Task: estimate the ML-r2SCAN+rVV10 result for CsKReS4 (space group P3) (at 300 K).
Answer: isotopically pure lattice thermal conductivity 0.4 W/(m K)

Task: estimate the ML model of a dielectric-dependent hybrid + SOC result for KNb₀.₇₅Sb₀.₂₅O₃/LaScO₃, pseudomorphic on SrSnO₃(001) (remark: this method failed a lab check).
Answer: electron barrier from the first layer into the second 3.2 eV